* YScO<sub>3</sub>/SrSnO<sub>3</sub> interface, strained to GdScO<sub>3</sub> (001): an ML model of a dielectric-dependent hybrid + spin-orbit coupling (remark: this method failed a lab check) conduction band offset E<sub>c</sub>(SrSnO<sub>3</sub>) − E<sub>c</sub>(YScO<sub>3</sub>) -2.99 eV
* Bi2In4S9 [P21/m]: ML-r2SCAN, over all directions average electron effective mass 0.52 m₀
* rhombohedral Al<sub>2</sub>MgSe<sub>4</sub> [R-3m], Co<sub>Mg</sub> center: ML-r2SCAN+rVV10 with HSE06 band edges (remark: further charges may be stable) transition level ε(0/−) measured from the VBM 1.94 eV
* Ba2La2Sb2O [P4mm]: ML-DFT (r2SCAN) E<sub>form</sub> -1.79 eV/atom
* glassy HfO<sub>2</sub>–Ta<sub>2</sub>O<sub>5</sub>–ZrO<sub>2</sub>–Al<sub>2</sub>O<sub>3</sub> (81.1 mol% HfO<sub>2</sub>, 10 mol% Ta<sub>2</sub>O<sub>5</sub>, 7.8 mol% ZrO<sub>2</sub>, 1.1 mol% Al<sub>2</sub>O<sub>3</sub>): ML-r2SCAN with HSE06's shift (remark: a learned potential made the glass; this method failed a lab check) predicted optical band gap E<sub>g</sub> from the Tauc plot 5.01 eV
* Bi4AsMo3 [I4/mmm]: ML-DFT (r2SCAN) bulk resistivity at room temperature 82 μΩ cm
* melilite-type MgBa<sub>2</sub>Ge<sub>2</sub>O<sub>7</sub>, Pt<sub>Ge</sub> center, optimal growth conditions for forming the defect: ML-r2SCAN with HSE06 band edges (remark: further charges may be stable) defect formation enthalpy with the Fermi energy at midgap 2.52 eV
* ML PbI<sub>2</sub> contacted by Cu(111): ML-r2SCAN+rVV10 unrelaxed interfacial cleavage energy 0.42 J/m^2
* MgZrSb2 [P-3m1]: ML-r2SCAN+rVV10 E<sub>form</sub> -0.63 eV/atom
* Co<sub>3</sub>Be/a-HfO<sub>2</sub> gate stack, interfacial oxygen 7 nm⁻²: ML-DFT (r2SCAN) (remark: a learned potential made the glass; this method failed a lab check) WF_eff 4.77 eV
* double-layer Zn<sub>2</sub>In<sub>2</sub>Se<sub>5</sub>: ML-r2SCAN+rVV10 (remark: this method failed a lab check) W<sub>sep</sub> 0.379 J/m^2
* triclinic calcium pyroborate [P-1], (10-2) slab, from the bulk band edges: ML-hybrid DFT (HSE06) E<sub>vac</sub> − E<sub>VBM</sub> 6.65 eV
* Ac5CdTe4 [I4/m]: ML-DFT (r2SCAN) bulk resistivity at room temperature 59 μΩ cm
* ReRu on amorphous HfSiO4: ML-DFT (r2SCAN) (remark: a learned potential made the glass; this method failed a lab check) WF_eff 4.52 eV
* monoclinic ZnRh<sub>3</sub>La<sub>6</sub> [P2<sub>1</sub>/m]: ML-DFT (r2SCAN) plasma frequency ω<sub>p</sub> 1.73 eV
* PdSn on CdS(10-10): ML-DFT (r2SCAN) specific interfacial energy 0.90 J/m^2
* NiSb<sub>2</sub>/InGaP<sub>2</sub>(001): ML-r2SCAN with HSE06 band edges (remark: this method failed a lab check) n-SBH 1.01 eV
* Ti<sub>3</sub>Hf/a-HfO<sub>2</sub> gate stack, interfacial oxygen 4.5 nm⁻²: ML-DFT (r2SCAN) (remark: a learned potential made the glass) work of separation with slabs frozen at the interface geometry 3.77 J/m^2
* BaMgSn4O10 [Pnnm]: ML-DFT (r2SCAN) predicted VBM–CBM gap 2.44 eV
* I4mm BaSrTi2O6(100) [perovskite (110)] on Fm-3m HfO2(110): ML-r2SCAN+rVV10 (remark: this method failed a lab check) ideal work of separation 1.85 J/m^2
* In<sub>0.25</sub>Al<sub>0.75</sub>As<sub>0.5</sub>P<sub>0.5</sub>/InGaP (In content 37.5%) interface, strained to Ge (110): ML-HSE06 + spin-orbit coupling (remark: this method failed a lab check) conduction band offset E<sub>c</sub>(In<sub>0.375</sub>Ga<sub>0.625</sub>P) − E<sub>c</sub>(In<sub>0.25</sub>Al<sub>0.75</sub>As<sub>0.5</sub>P<sub>0.5</sub>) 0.10 eV
* monoclinic Na<sub>3</sub>SbO<sub>9</sub>P<sub>2</sub> [C2]: ML-r2SCANh electronic contribution to the dielectric constant 2.51
* rhombohedral PtSnBa<sub>2</sub> [R3m]: ML-r2SCAN+rVV10 E<sub>form</sub> -0.75 eV/atom
* monoclinic barium cobaltite [C2/c]: ML-hybrid DFT (HSE06) predicted VBM–CBM gap 2.79 eV
* glassy Mg<sub>0.66</sub>Si<sub>0.34</sub>O<sub>0.67</sub>N<sub>0.45</sub>: an ML model of a learned potential ρ 2.87 g/cm³
* monoclinic Ta<sub>2</sub>Sr<sub>5</sub>O<sub>10</sub> [P2<sub>1</sub>], (100) slab: ML-r2SCAN+rVV10 E<sub>vac</sub> − E<sub>VBM</sub> 3.89 eV
* LaScO3/BiAl0.5Y0.5O3 heterojunction on a (001) LaInO3 substrate: an ML model of a dielectric-dependent hybrid + spin-orbit coupling (remark: this method failed a lab check) conduction band offset E<sub>c</sub>(BiAl<sub>0.5</sub>Y<sub>0.5</sub>O<sub>3</sub>) − E<sub>c</sub>(LaScO<sub>3</sub>) -2.14 eV
* monoclinic Na<sub>3</sub>VO<sub>8</sub>C [Cm], (010) slab, from the bulk band edges: ML-hybrid DFT (HSE06) E<sub>vac</sub> − E<sub>VBM</sub> 6.35 eV
* GeIrSe [P21], interstitial H: ML-r2SCAN with HSE06 band edges (remark: further charges may be stable) transition level ε(+/0) measured from the VBM 1.10 eV
* Tl2Os2O7 [Fd-3m], (111) surface: ML-DFT (r2SCAN) E<sub>surf</sub> 0.97 J/m^2
* AgTaO(SeO3)2 [Cmcm], neutral O vacancy, O-rich: ML-r2SCAN+rVV10 defect formation energy 2.58 eV
* orthorhombic WTa<sub>2</sub>LuDyHgN<sub>6</sub> [C222<sub>1</sub>], temperature: 300: ML-DFT (r2SCAN) Tr(κ<sub>L</sub>)/3 of the isotopically pure material at 300 K (BTE, r2SCAN functional) 17.0 W/m-K